compound, symmetry, case, theory, remark, result
bilayer CuC2S2O6F6, -, -, ML-r2SCAN+rVV10, this method failed a lab check, interlayer separation energy 0.16 J m-2
Ti2CuAu2, I4/mmm, -, ML-r2SCAN, -, formation energy -0.3 eV atom⁻¹
Hf6MgGe3CN, No. 12, -, ML-r2SCAN, -, formation energy -0.9 eV atom⁻¹
Be5PdSb2As3, No. 9, (011) facet, ML-r2SCAN+rVV10, -, surface energy γ 0.8 J m-2
a-Si17.8Zr12.7Ta9.1O13.9N46.5, -, -, ML-r2SCAN+rVV10, a learned potential made the glass, modulus of elasticity in tension 164 GPa
1L WSSe (Se side down)/ZrC (100) interface, -, -, ML-r2SCAN+rVV10, -, unrelaxed work of separation W_sep 0.5 J m-2
lithium zirconium sulfide Li2Zr12S25, No. 1, -, ML-HSE06, -, ε(0) 23
IrIn intermetallic, No. 12, (010) facet, ML-r2SCAN, -, E_vac − EF 4.6 eV